{"compound": "RbBi(SO₄)F₂", "space_group": "#18", "method": "ML-r²SCAN", "size of hydrostatic d [pC/N]": 0.0}
{"compound": "Ac3Co6Hg6As7O34", "space_group": "P21/c", "method": "ML-r2SCAN+U and HSE06", "birefringence": 0.07}
{"compound": "Cu12Si3Al", "space_group": "P4/mmm", "method": "ML-r²SCAN", "density [g/cm³]": 7.7}
{"compound": "PtSiSb", "space_group": "#166", "method": "ML-r2SCAN+rVV10", "interband ε2 (1.25 eV)": 23}
{"compound": "C₄₀H₂₄F₄N₂O₈Tl₂", "space_group": "#2", "method": "ML-r2SCAN+rVV10 shifted to the HSE06 gap", "direct absorption at 589 nm [per μm]": 0}
{"compound": "MnAs(101̄0) on Ag₂F(101̄0)", "method": "ML-r2SCAN+rVV10", "shortest distance across [Å]": 2.0}
{"compound": "In₅Pt₆As", "space_group": "#71", "method": "ML-r²SCAN", "mean interband ε2 from 800 to 2500 nm": 44}
{"compound": "Ba11Nb6S28", "space_group": "P1", "method": "ML-r2SCAN+rVV10", "electron density of states mass [m_e]": 2.6}
{"compound": "La₂Co₃InAl₄", "space_group": "#115", "method": "ML-r²SCAN", "absorption of a small sphere in water (400 to 700 nm) [μm²/μm³]": 17}
{"compound": "Ba3Ge2", "space_group": "R-3", "method": "ML-r²SCAN", "states at Fermi level [per eV per atom]": 0.46}
{"compound": "ZrHfPtPd", "space_group": "#216", "method": "ML-r²SCAN", "daylight through a 10 nm film [%]": 50}
{"compound": "NaBa4SiS4", "space_group": "P21/c", "method": "ML-r2SCAN+rVV10 and r2SCAN", "mean longitudinal polar phonon [meV]": 29}
{"compound": "K₂Sc₂PaSe₆", "space_group": "#12", "method": "ML-r2SCAN+rVV10", "hole density of states mass [m_e]": 14}
{"compound": "ScSe₂", "space_group": "#129", "method": "ML-r²SCAN", "interband ε2 (1 eV)": 1.4}
{"compound": "Sc₄ZrAg₃", "space_group": "#123", "method": "ML-r²SCAN", "resistivity times mean free path along best axis [×10⁻¹⁶ Ω m²]": 12}
{"compound": "Mg₃TeSe₂", "space_group": "#9", "system": "Se_Mg center, under the most favorable growth conditions for the defect", "method": "ML-r2SCAN+rVV10 with HSE06 band edges", "remark": "further charges may be stable", "formation energy with Fermi level at valence band top (charge -1) [eV]": 4.5}
{"compound": "Na₄Sc₃Si₃O₁₂Br", "space_group": "#218", "method": "ML-r²SCAN", "distance to the next valence band [eV]": 0.00}
{"compound": "Cs₂CaPb₂S₄", "space_group": "#12", "method": "ML-r2SCAN+rVV10 shifted to the HSE06 gap", "onset of direct absorption at 10 per μm [eV]": 2.8}
{"compound": "CoRu₂Cu", "space_group": "#187", "method": "ML-r²SCAN", "size of the spin polarisation at Fermi level [%]": 4}
{"compound": "Na₂Hg(SO₄)₂", "space_group": "#15", "method": "ML-r2SCAN+U", "formation energy with spin-orbit coupling [eV/atom]": -1.6}
{"compound": "SrCo2As2O8", "space_group": "I41cd", "method": "ML-r2SCAN+U shifted to the HSE06 gap", "refractive index at 589 nm (along c)": 1.9}
{"compound": "C11H21NO7", "space_group": "P21", "method": "ML-r2SCAN+rVV10", "cohesive energy [eV/atom]": 4.4}
{"compound": "Ca₂Sn₄Te₆Rh₂₁Au₃", "space_group": "#186", "method": "ML-r²SCAN", "lowest plasmon [eV]": 17}
{"compound": "CdMnFe2Cl8", "space_group": "P1", "method": "ML-r2SCAN+U+rVV10 shifted to the HSE06 gap", "efficiency of an ideal solar cell 0.5 μm thick by direct absorption [%]": 2}